Estimated by a model fitted to DFT

trigonal CaIr2P2(10-10)/trigonal BiPO4(10-10) stack
functional: estimated r2SCAN+rVV10
work of separation W_sep: 1.53 J/m²

tetragonal MoSi2(001)/cubic Rb2TeCl6(100) stack
functional: estimated r2SCAN+rVV10
remark: this method failed a lab check: work of separation
work of separation W_sep: 0.41 J/m²